About these data: all values are estimated by a machine-learned model of the named method and are neither calculated nor measured. Some random noise has been added.

Within the surrogate r2SCAN approximation, the energy of segregation (dopant at the optimal interface site minus dopant in the semiconductor) for an interface between Hf (hcp) and Si(110) containing the Al interstitial (remark: an idealized interface) takes the value -2.58 eV.
Within the surrogate r2SCAN approximation, the separation energy per unit area (after relaxation, impurity kept on the side that minimizes the energy) for the Ir(001)/wurtzite-type ZnO(10-10) boundary decorated with Cl at a dose of 8.0e14 cm^-2 (remark: not checked against measurements) takes the value 0.05 J/m2.
As for the nearest-neighbour pair of H at a site normally held by O and Ag at a site normally held by Si in zircon, ZrSiO4, the binding energy (energy released when two neutral defects form a neutral pair) with surrogate HSE06 comes out at about 3.1 eV.
We consider Cd at a site normally held by Si immediately neighbouring a substitutional B atom in silicon, for which the surrogate HSE06 defect binding energy (pair and separate parts all uncharged, positive means bound) is 1.08 eV.
Evaluating the work of separation (relaxed, with the impurity staying on whichever surface gives the lower energy) for the interface between Rh(111) and Si-ended La2SiO5(010) (X1 oxyorthosilicate structure) containing 8.1 atoms of Mn per square nanometre (remark: not checked against measurements) with surrogate r2SCAN gives 1.38 J/m².
Property: minimum segregation energy (interface minus semiconductor interior, at the most favourable site); system: the Ga-on-Si substitution sitting between the Ca5Ge3 film and the SiGe(110) surface (remark: an idealized interface); surrogate r2SCAN value: -1.15 eV.
For reference, the surrogate HSE06 interstitial-to-cluster binding energy for an extra Co atom between lattice sites bound to a vacancy whose nearest neighbours include three Al in germanium (remark: all defects neutral) is about 2.4 eV.
In this work, the pairing energy (isolated neutral defects minus neutral pair, positive if bound) for one Hf atom in place of a host Ge atom and interstitial Au in adjacent positions in the Ge (Fd-3m) lattice at the surrogate HSE06 level is 2.7 eV.
With surrogate r2SCAN, the segregation energy for N occupying one Si site at the Si(001) face beneath a layer of ScRh3 (relaxed from COD 2310176) (remark: an idealized interface) is -2.2 eV.
Here the incremental interstitial binding energy for interstitial Cu attached to a monovacancy with four Bi substituted in its first shell in Ge (Fd-3m) (remark: all defects neutral) is given by surrogate HSE06 as 1.1 eV.
According to surrogate HSE06, the interstitial trapping energy for an extra Zn atom between lattice sites added to a vacancy with two Bi on neighbouring lattice sites in silicon (remark: all defects neutral) equals about 4.0 eV.
The relaxed work of separation that surrogate r2SCAN assigns to the interface between Cr(110) and rock salt-type VN(110) containing an amount of Zr equivalent to 1/4 ML (remark: not checked against measurements) is about 2.4 J/m2.
With surrogate r2SCAN, the segregation energy (dopant energy at the best interface site minus that inside the semiconductor) for a single Li interstitial at the Hf5Ge3 (Mn5Si3 type)/Si(001) interface (remark: an idealized interface) is about -0.4 eV.
The short answer is that the surrogate HSE06 total binding energy (fully separated minus clustered, neutral charge states throughout) for a complex of one vacancy and two P and one S on adjoining lattice sites in Si is 6.3 eV.
Turning to a substitutional Nb atom next to interstitial Zr in Ge, the surrogate HSE06 neutral-state binding energy amounts to 1.51 eV.
In surrogate HSE06, the association energy (energy released on pairing, with all species neutral) associated with the N_O substitutional defect and the Cr_i defect on neighbouring sites in Al2O3 (R-3c) is about 5.5 eV.
